Properties predicted by machine learning for real and hypothetical materials (not calculations).

With ML-r2SCAN, we obtain for Ca4CuSn8Ru3Pt6 in P4/mmm, tetragonal an absorptive part of the interband relative permittivity at 1.25 eV of 28.5.

With ML-r2SCAN, we obtain for Sc3Li4Ag in R-3m, rhombohedral an absorptive part of the interband relative permittivity at 1.25 eV of 18.7.

With ML-r2SCAN, we obtain for CoRh4ZnGa2 in P4/mmm an absorptive part of the interband relative permittivity at 1.25 eV of 29.9.

With ML-r2SCAN, we obtain for PtPdAs in Pnma, orthorhombic an absorptive part of the interband relative permittivity at 1.25 eV of 31.2.

With ML-r2SCAN, we obtain for V2W3Li in C2/m, monoclinic an absorptive part of the interband relative permittivity at 1.25 eV of 38.0.

Calculations on SrLaIn2 in P4/mmm, tetragonal with ML-r2SCAN yield an absorptive part of the interband relative permittivity at 1.25 eV of 26.0.

With ML-r2SCAN, we obtain for TiMo5Ga2 in P-4m2, tetragonal an absorptive part of the interband relative permittivity at 1.25 eV of 45.3.

With ML-r2SCAN, we obtain for Np2PdPt5 in Pbam, orthorhombic an absorptive part of the interband relative permittivity at 1.25 eV of 19.5.

With ML-r2SCAN, we obtain for RhInGa4 in P4/mmm, tetragonal an absorptive part of the interband relative permittivity at 1.25 eV of 28.9.

With ML-r2SCAN, we obtain for MgIr2 in P63/mmc, hexagonal an absorptive part of the interband relative permittivity at 1.25 eV of 35.2.

With ML-r2SCAN, we obtain for Ti3Mn2 in Cm, monoclinic an absorptive part of the interband relative permittivity at 1.25 eV of 31.7.

With ML-r2SCAN, we obtain for BaPdAl4Ge2 in R-3m, rhombohedral an absorptive part of the interband relative permittivity at 1.25 eV of 12.0.

Calculations on Y3Ca2S in Immm, orthorhombic with ML-r2SCAN yield an absorptive part of the interband relative permittivity at 1.25 eV of 19.0.

Calculations on Sc18Zn2Co2Bi4Ir in P2/m, monoclinic with ML-r2SCAN yield an absorptive part of the interband relative permittivity at 1.25 eV of 24.5.

With ML-r2SCAN, we obtain for La3Sc3Co4Ni4 in R-3, rhombohedral an absorptive part of the interband relative permittivity at 1.25 eV of 34.8.

Calculations on Mn3Pd6Ag in Cmmm with ML-r2SCAN yield an absorptive part of the interband relative permittivity at 1.25 eV of 25.8.

With ML-r2SCAN, we obtain for CrPd2Rh in I-4m2, tetragonal an absorptive part of the interband relative permittivity at 1.25 eV of 43.3.

Calculations on LaNi6Pt4 in P-6m2, hexagonal with ML-r2SCAN yield an absorptive part of the interband relative permittivity at 1.25 eV of 38.4.

Calculations on Sc3ZrRh4 in R-3m, rhombohedral with ML-r2SCAN yield an absorptive part of the interband relative permittivity at 1.25 eV of 16.5.

Calculations on Nd2Ag4ZnGe3 in P-4m2, tetragonal with ML-r2SCAN yield an absorptive part of the interband relative permittivity at 1.25 eV of 20.4.

With ML-r2SCAN, we obtain for Pd8Co2Rh in C2/m, monoclinic an absorptive part of the interband relative permittivity at 1.25 eV of 46.2.

With ML-r2SCAN, we obtain for NiSi9 in Cmcm, orthorhombic an absorptive part of the interband relative permittivity at 1.25 eV of 8.9.

With ML-r2SCAN, we obtain for AuGa4Bi in C2/m, monoclinic an absorptive part of the interband relative permittivity at 1.25 eV of 55.6.

With ML-r2SCAN, we obtain for Ba2Y2Ge2O in I4/mmm an absorptive part of the interband relative permittivity at 1.25 eV of 11.9.

Calculations on Zr3Rh2PdIn2Mg in Amm2, orthorhombic with ML-r2SCAN yield an absorptive part of the interband relative permittivity at 1.25 eV of 24.3.

With ML-r2SCAN, we obtain for TaPd2Au6 in C2/m, monoclinic an absorptive part of the interband relative permittivity at 1.25 eV of 31.9.

Calculations on PdAuPt4 in P4/mmm, tetragonal with ML-r2SCAN yield an absorptive part of the interband relative permittivity at 1.25 eV of 37.3.

Calculations on Pd7Cu2 in P-31m, trigonal with ML-r2SCAN yield an absorptive part of the interband relative permittivity at 1.25 eV of 31.3.

Calculations on Na2Ca4Ga3Ag6Au6 in C2/m, monoclinic with ML-r2SCAN yield an absorptive part of the interband relative permittivity at 1.25 eV of 26.7.

With ML-r2SCAN, we obtain for Ti4IrGa3 in P63mc, hexagonal an absorptive part of the interband relative permittivity at 1.25 eV of 34.7.

Calculations on Ag4GaZn7 in P-3m1, trigonal with ML-r2SCAN yield an absorptive part of the interband relative permittivity at 1.25 eV of 35.6.

Calculations on Sb6PSe3S2 in C2/m, monoclinic with ML-r2SCAN+rVV10 yield an absorptive part of the interband relative permittivity at 1.25 eV of 19.5.